Estimates for ideal, clean interfaces

{"formula": "Pbcn W2C(101) on P63/mmc Zn(0001)", "xc": "surrogate r2SCAN+rVV10", "separation work [J m⁻²]": 3.1}
{"formula": "I-4 ZnIn2Se4(100) on Fm-3m NaBr(100)", "xc": "surrogate r2SCAN+rVV10", "separation work [J m⁻²]": 0.2}
{"formula": "Pm-3m Ti3AlN(111) on Fd-3m LuIr2(111)", "xc": "surrogate r2SCAN+rVV10", "separation work [J m⁻²]": 5.5}
{"formula": "P42/mnm MoO2(001) on Fm-3m ThGe(100)", "xc": "surrogate r2SCAN+rVV10", "separation work [J m⁻²]": 1.8}
{"formula": "film of MoGe2(001) [Pnma] on PtCoO2(0001) [R-3m]", "xc": "surrogate r2SCAN+rVV10", "separation work [J m⁻²]": 5.1}
{"formula": "P63/mmc Mo2GaC(10-12) on P63/mmc NbSe2(0001)", "xc": "surrogate r2SCAN+rVV10", "separation work [J m⁻²]": 1.6}
{"formula": "film of FeCo(110) [Pm-3m] on HfN(100) [Fm-3m]", "xc": "surrogate r2SCAN+rVV10", "separation work [J m⁻²]": 3.1}
{"formula": "film of CuAl2(211) [I4/mcm] on PbS(100) [Fm-3m]", "xc": "surrogate r2SCAN+rVV10", "remark": "this method failed a lab check: work of separation", "separation work [J m⁻²]": 1}
{"formula": "film of Au(100) [Fm-3m] on Nb3Sn(100) [Pm-3n]", "xc": "surrogate r2SCAN+rVV10", "separation work [J m⁻²]": 3.5}
{"formula": "film of LaZn(100) [Pm-3m] on NiB(111) [Cmcm]", "xc": "surrogate r2SCAN+rVV10", "separation work [J m⁻²]": 2.9}
{"formula": "film of Ba3SnO(110) [Pm-3m] on YIr2(110) [Fd-3m]", "xc": "surrogate r2SCAN+rVV10", "separation work [J m⁻²]": 1.9}
{"formula": "film of LiTl(111) [Pm-3m] on CaSnO3(0001) [R-3]", "xc": "surrogate r2SCAN+rVV10", "remark": "this method failed a lab check: work of separation", "separation work [J m⁻²]": 1.2}
{"formula": "film of ZnF2(110) [P4_2/mnm] on Ag2GeO3(001) [P2_12_12_1]", "xc": "surrogate r2SCAN+rVV10", "separation work [J m⁻²]": 1.2}
{"formula": "film of PdSi(101) [Pnma] on LaH2(111) [Fm-3m]", "xc": "surrogate r2SCAN+rVV10", "separation work [J m⁻²]": 2.1}
{"formula": "film of Ni2Ge(001) [Pnma] on Mn2Au(001) [I4/mmm]", "xc": "surrogate r2SCAN+rVV10", "separation work [J m⁻²]": 3.6}
{"formula": "film of SrP(10-10) [P-62m] on Ge(100) [Fd-3m]", "xc": "surrogate r2SCAN+rVV10", "separation work [J m⁻²]": 1.6}
{"formula": "film of NdCuS2(001) [P2_1/c] on Ag2GeS3(100) [Cmc2_1]", "xc": "surrogate r2SCAN+rVV10", "separation work [J m⁻²]": 0.6}
{"formula": "Pm-3m NdZn(110) on P6/mmm YSi2(11-20)", "xc": "surrogate r2SCAN+rVV10", "separation work [J m⁻²]": 1.9}
{"formula": "film of ZrRu(110) [Pm-3m] on Ba2ZrO4(001) [I4/mmm]", "xc": "surrogate r2SCAN+rVV10", "remark": "this method failed a lab check: work of separation", "separation work [J m⁻²]": 1.2}
{"formula": "film of OsSi(100) [P2_13] on AlN(10-10) [P6_3mc]", "xc": "surrogate r2SCAN+rVV10", "separation work [J m⁻²]": 2.6}
{"formula": "P-31m CaSb2O6(10-11) on I41/a SrMoO4(101)", "xc": "surrogate r2SCAN+rVV10", "separation work [J m⁻²]": 1.3}
{"formula": "film of YB4(110) [P4/mbm] on Na(100) [Im-3m]", "xc": "surrogate r2SCAN+rVV10", "separation work [J m⁻²]": 1.7}
{"formula": "film of CuAl2(101) [I4/mcm] on FeP2(010) [Pnnm]", "xc": "surrogate r2SCAN+rVV10", "remark": "this method failed a lab check: work of separation", "separation work [J m⁻²]": 2.1}
{"formula": "film of YSi2(103) [I4_1/amd] on LuPd(100) [Pm-3m]", "xc": "surrogate r2SCAN+rVV10", "separation work [J m⁻²]": 2.7}